Calculated results with some random noise added

At the approximate HSE06 hybrid DFT level, the Hf-O pair (Hf_Y–O_i) in cubic Y2O3 shows a binding energy Eb (isolated defects minus complex) for Hf_Y^+ + O_i^+ → (Hf_Y–O_i)^2+ of -1.08 eV.
At the approximate HSE06 hybrid DFT level, the B-C pair (BSi–CO) in alpha-quartz SiO2 (space group P3221) shows a binding energy Eb (isolated defects minus complex) for B_Si^- + C_O^0 → (B_Si–C_O)^- of 0.44 eV.
According to approximate HSE06 hybrid DFT, the S-H pair (S_P–H_i) in InP has a binding energy Eb (isolated defects minus complex) for neutral defects of 1.08 eV.
At the approximate HSE06 hybrid DFT level, the Be-Mg pair (BeGa–MgGa) in β-Ga2O3 (remark: the host may rearrange around Be_Ga–Mg_Ga(+1)) shows a binding energy Eb (isolated defects minus complex) for Be_Ga^+ + Mg_Ga^0 → (Be_Ga–Mg_Ga)^+ of 0.79 eV.
According to approximate HSE06 hybrid DFT, the S-vacancy pair (SO–VZn) in ZnO (remark: S_O–v_Zn can rearrange into a lower defect) has a binding energy Eb (isolated defects minus complex) for S_O^0 + V_Zn^2- → (S_O–V_Zn)^2- of 0.94 eV.
According to approximate HSE06 hybrid DFT, Sr on Hf's site next to Ti on Hf's site in HfZrO4 (space group Pc) (an ordered alloy) (remark: the host may rearrange around Sr_Hf–Ti_Hf(+1); a lower state of Sr_Hf–Ti_Hf(+1) may be missing; the host may rearrange around Sr_Hf(+1)) has a binding energy Eb (isolated defects minus complex) for Sr_Hf^+ + Ti_Hf^0 → (Sr_Hf–Ti_Hf)^+ of 0.77 eV.
At the approximate HSE06 hybrid DFT level, In on Ga's site next to Si on Ga's site in zinc-blende GaAs (space group F-43m) shows a binding energy Eb (isolated defects minus complex) for neutral defects of -0.37 eV.
At the approximate HSE06 hybrid DFT level, Ca on Zr's site next to Sc on Zr's site in monoclinic ZrO2 (space group P21/c) (remark: the host may rearrange around Ca_Zr–Sc_Zr(0); the host may rearrange around Ca_Zr(0)) shows a binding energy Eb (isolated defects minus complex) for Ca_Zr^0 + Sc_Zr^0 → (Ca_Zr–Sc_Zr)^0 of 0.61 eV.